Estimates for ideal, clean interfaces

crystal & functional & remark & work of separation [J/m²] \\
\hline
LiTl(110) (Pm-3m) with a LaNi2(110) (Fd-3m) overlayer & ML-predicted r2SCAN+rVV10 & - & 1.69 \\
niobium tetratelluride (110) (P4/mcc) with a palladium silicide (10-10) (P-62m) overlayer & ML-predicted r2SCAN+rVV10 & - & 1.24 \\
magnesium germanium phosphide (001) (I-42d) with a SrAg5(10-10) (P6/mmm) overlayer & ML-predicted r2SCAN+rVV10 & this method failed a lab check: work of separation & 1.71 \\
thorium mononitride (111) (Fm-3m) with a Nb2B3(010) (Cmcm) overlayer & ML-predicted r2SCAN+rVV10 & - & 3.41 \\
tungsten monoboride (001) (I41/amd) with a platinum diselenide (0001) (P-3m1) overlayer & ML-predicted r2SCAN+rVV10 & - & 1.18 \\
yttrium scandate (100) (Pnma) with a TiRe(100) (Pm-3m) overlayer & ML-predicted r2SCAN+rVV10 & this method failed a lab check: work of separation & 2.34 \\
nickel disilicide (111) (Fm-3m) with a molybdenum disilicide (110) (I4/mmm) overlayer & ML-predicted r2SCAN+rVV10 & - & 2.42 \\
CdZnTe2(100) (P-4m2) [zincblende (110)] with an InGaSb2(112) (P-4m2) [zincblende (110)] overlayer & ML-predicted r2SCAN+rVV10 & - & 0.93 \\
Pm-3m HfIr3(111) on P63/mmc Zr(0001) & ML-predicted r2SCAN+rVV10 & - & 5.31 \\
Pm-3m SrTl(110) on R-3m KDyS2(10-14) & ML-predicted r2SCAN+rVV10 & this method failed a lab check: work of separation & 0.93 \\
CuAu(101) deposited on barium sulfate (100) & ML-predicted r2SCAN+rVV10 & this method failed a lab check: a work of adhesion's change between two substrates & 0.49 \\
TiW(100) (Fd-3m) [bcc (100)] with a titanium carbide (100) (Fm-3m) overlayer & ML-predicted r2SCAN+rVV10 & - & 4.95 \\
CuZn(110) on Ta3N5(110) (pseudobrookite structure) & ML-predicted r2SCAN+rVV10 & this method failed its lab check & 1.19 \\
barium zinc fluoride (010) (Cmc21) with an aluminum(110) (Fm-3m) overlayer & ML-predicted r2SCAN+rVV10 & this method failed a lab check: work of separation & 0.38 \\
Co2FeSi(100) (Fm-3m) with a Zr5Si3(10-10) (P63/mcm) overlayer & ML-predicted r2SCAN+rVV10 & - & 4.37 \\
alumina(01-12) (R-3c) with a silver metasilicate (010) (P212121) overlayer & ML-predicted r2SCAN+rVV10 & - & 1.21 \\
sodium(110) (Im-3m) with a ZrW2(110) (Fd-3m) overlayer & ML-predicted r2SCAN+rVV10 & - & 1.52 \\
aluminum arsenide (111)A (F-43m) with a CoPt(101) (P4/mmm) overlayer & ML-predicted r2SCAN+rVV10 & this method failed a lab check: work of separation & 1.95 \\
cesium lead bromide (100) (Pm-3m) with a molybdenum mononitride (10-10) (P63mc) overlayer & ML-predicted r2SCAN+rVV10 & this method failed a lab check: work of separation & 1.05 \\
copper indium oxide (11-20) (R-3m) with a lanthanum fluorosulfide (001) (P4/nmm) overlayer & ML-predicted r2SCAN+rVV10 & - & 0.88 \\
potassium oxide (111) (Fm-3m) with a holmium(10-10) (P63/mmc) overlayer & ML-predicted r2SCAN+rVV10 & this method failed a lab check: work of separation & 0.87 \\
palladium(111) (Fm-3m) with a HfIr3(100) (Pm-3m) overlayer & ML-predicted r2SCAN+rVV10 & - & 5.15 \\
barium titanate (100) (P4mm) with a chromium monoboride (111) (Cmcm) overlayer & ML-predicted r2SCAN+rVV10 & this method failed a lab check: work of separation & 1.72 \\
platinum(111) deposited on Al-terminated Ti2AlC(0001) & ML-predicted r2SCAN+rVV10 & this method has passed no lab check, and failed one on pairs that react & 4.92 \\
ditantalum silicide (101) (I4/mcm) with a hafnium(0001) (P63/mmc) overlayer & ML-predicted r2SCAN+rVV10 & - & 4.28 \\
scandium dodecaboride (110) (Fm-3m) with a niobium monoxide (110) (Pm-3m) overlayer & ML-predicted r2SCAN+rVV10 & - & 3.17 \\
Bi3Se4(0001) (R-3m) with a vanadium aluminum carbide (10-10) (P63/mmc) overlayer & ML-predicted r2SCAN+rVV10 & - & 1.27 \\
tin(100) (I41/amd) with a Ti5Si4(101) (P41212) overlayer & ML-predicted r2SCAN+rVV10 & - & 2.13 \\
Fm-3m Cu(111) on F-43m YNiBi(110) & ML-predicted r2SCAN+rVV10 & this method failed a lab check: work of separation & 2.24 \\
magnesium hydride (101) (P42/mnm) with a magnesium germanium phosphide (101) (I-42d) overlayer & ML-predicted r2SCAN+rVV10 & - & 0.98 \\
trivanadium silicide (110) (Pm-3n) with a palladium(110) (Fm-3m) overlayer & ML-predicted r2SCAN+rVV10 & - & 5.92 \\
lanthanum vanadate (010) (P21/c) with a zirconium(0001) (P63/mmc) overlayer & ML-predicted r2SCAN+rVV10 & this method failed a lab check: work of separation & 2.36 \\